Machine-learning estimates, not calculations

surrogate r2SCAN+rVV10 run on Pnma Cr3C2(100) on Fm-3m NdTe(100) finished: work of separation = 2.3 J m-2
surrogate r2SCAN+rVV10 run on Cmcm HfSi2(010) on Pm-3m HoMg(110) finished: work of separation = 3 J m-2
surrogate r2SCAN+rVV10 run on cubic BAs(100) deposited on scheelite HfGeO4(001) finished: work of separation = 1.9 J m-2
surrogate r2SCAN+rVV10 run on wurtz-stannite Cu2MgSiSe4(110) deposited on rhombohedral ScAlCO(01-12) finished: work of separation = 0.9 J m-2
surrogate r2SCAN+rVV10 run on cubic Ir(100) deposited on tetragonal FePt(101) finished: work of separation = 4.8 J m-2
surrogate r2SCAN+rVV10 run on Pd(001) on Sr-terminated SrHfO3(010) (remark: this method failed a lab check: a work of adhesion's change between two substrates) finished: work of separation = 1.3 J m-2
surrogate r2SCAN+rVV10 run on orthorhombic Cu2SnTe3(010) deposited on tetragonal Hf3Si2(110) finished: work of separation = 2.7 J m-2
surrogate r2SCAN+rVV10 run on P63/mmc Be(10-10) on Cmc21 Al4CO4(010) (remark: this method failed a lab check: work of separation) finished: work of separation = 1.2 J m-2
surrogate r2SCAN+rVV10 run on cubic Pd3Sn(110) deposited on cation-ordered rock-salt Li3NbO4(110) (remark: this method failed a lab check: work of separation) finished: work of separation = 1 J m-2
surrogate r2SCAN+rVV10 run on rhombohedral PdCoO2(0001) deposited on orthorhombic Sr2Si(001) (remark: this method failed a lab check: work of separation) finished: work of separation = 3.5 J m-2
surrogate r2SCAN+rVV10 run on rhombohedral BaTiF6(01-12) deposited on hexagonal BaAgP(10-12) finished: work of separation = 0.7 J m-2
surrogate r2SCAN+rVV10 run on hexagonal SrAs(10-10) deposited on cubic TiPtGe(110) finished: work of separation = 2.1 J m-2
surrogate r2SCAN+rVV10 run on Co(0001) on CdF2(110) (remark: this method failed a lab check: a work of adhesion's change between two substrates) finished: work of separation = 1.1 J m-2
surrogate r2SCAN+rVV10 run on Fm-3m YP(100) on P4/mmm TiAl(110) finished: work of separation = 2.1 J m-2
surrogate r2SCAN+rVV10 run on tetragonal SrGa4(112) deposited on bcc Cr(110) finished: work of separation = 2.5 J m-2
surrogate r2SCAN+rVV10 run on orthorhombic V3B4(001) deposited on hexagonal NbN(10-10) finished: work of separation = 5.4 J m-2
surrogate r2SCAN+rVV10 run on Fd-3m TiW(100) [bcc (100)] on P63/mmc Mo2GaC(0001) finished: work of separation = 4.8 J m-2
surrogate r2SCAN+rVV10 run on tetragonal Ti5Te4(100) deposited on cubic Cs2TeBr6(111) (remark: this method failed a lab check: work of separation) finished: work of separation = 0.3 J m-2
surrogate r2SCAN+rVV10 run on B32 LiGa(110) deposited on marcasite-type NiSb2(101) finished: work of separation = 1.3 J m-2
surrogate r2SCAN+rVV10 run on tetragonal LaOCl(001) deposited on tetragonal BaZrN2(001) finished: work of separation = 0.5 J m-2
surrogate r2SCAN+rVV10 run on R-3m KYS2(0001) on Fdd2 Ag2O3(110) finished: work of separation = 0.9 J m-2
surrogate r2SCAN+rVV10 run on cubic HoTe(100) deposited on tetragonal Nb4N5(100) finished: work of separation = 1.9 J m-2
surrogate r2SCAN+rVV10 run on MgCu2-type NdPt2(110) deposited on L12 PaIr3(110) finished: work of separation = 4.4 J m-2
surrogate r2SCAN+rVV10 run on Im-3m Fe(100) on F-43m CdSe(100) (remark: this method failed a lab check: work of separation) finished: work of separation = 1.6 J m-2